Approximate values: calculated results with some random noise added.

We consider C on O's site next to interstitial Na in alpha-quartz SiO2 (P3221) (remark: C_O–Na_i(+3) may not be converged; the host may rearrange around C_O–Na_i(+3)), for which the approximate HSE06 pair binding energy (positive if bound) for (C_O–Naᵢ)⁺³ from C_O⁺² + Naᵢ⁺¹ is about -1.7 eV.
Result for germanium incorporated on aluminum, gallium or indium sites at the interface between In₀.₅Al₀.₅P and the In₀.₅Ga₀.₅P(001) substrate (0.78 x 10^14 cm^-2), approximate r2SCAN level, impurity segregation energy (interface minus bulk In₀.₅Al₀.₅P): about -0.03 eV.
Using approximate r2SCAN+rVV10 with HSE06 band edges, we find that the Ev(TiNBr) - Ev(BN) for BN on TiNBr (remark: this method failed a lab check: barrier for holes) is about -0.01 eV.
Based on approximate r2SCAN, the Q (diffusion) for vacancy-mediated Mn diffusion on the Mo sublattice in molybdenum is estimated at 4.61 eV.
Next is the (Cuᵢ + Sn_Hf) complex in m-hafnia, where approximate HSE06 puts the pair binding energy (positive if bound) for (Sn_Hf–Cuᵢ)⁺² from Sn_Hf⁰ + Cuᵢ⁺² at about 0.2 eV.
If approximate HSE06 is used for the (Sr_Hf + Al_Zr) complex in HZO (Pc, alloy with ordered site occupancy) (remark: the host may rearrange around Al_Zr–Sr_Hf(-1)), the resulting metastable double acceptor level (-1/-2) below Ec is 3.44 eV.
For Cd migration by the vacancy mechanism in BeO (P63mc, wurtzite, on Be's site, paired with a vacancy of Be, charge -2), we find the approximate r2SCAN E_mig within the (0 0 1) plane to be 1.91 eV.
In the case of Ga for Ge in plane 2 (site 3, with 2 Ge and 2 Si as neighbours) at a contact of amorphous Ti0.33(Si,Ge)0.67 on Si0.5Ge0.5, sample 2, the change in electron barrier height (ΔΦB,n) from approximate HSE06 with spin–orbit coupling is about 0.32 eV.
Note that the approximate r2SCAN donor level (+1/0) above Ev for the (Ga_Zn + Cu_Zn) complex in zinc oxide is about 1.40 eV.
